These calculated values have been blurred a little, so none is exact

[approximate HSE06 hybrid DFT] monoclinic hafnium dioxide, pair made of a substitutional titanium impurity at the hafnium site and a substitutional strontium impurity at the hafnium site: binding energy (positive if they attract) (Sr_Hf(-2) + Ti_Hf(-1) → Sr_Hf–Ti_Hf(-3)) = -0.41 eV